Estimates from a network trained on simulations.

| crystal | space group | method | Pugh's ductility index (B/G) |
|---|---|---|---|
| Bi4Sn3Co2 | P2/m | ML-r2SCAN meta-GGA | 2.25 |
| NaYP4O12 | P21 | ML-r2SCAN meta-GGA | 1.47 |
| Ba2Mn2CuAg3S8 | Cmc2_1 | ML-r2SCAN meta-GGA | 3.12 |
| ordered Sc3Sb0.25As0.75 | P6_3/mcm | ML-r2SCAN+rVV10 | 1.67 |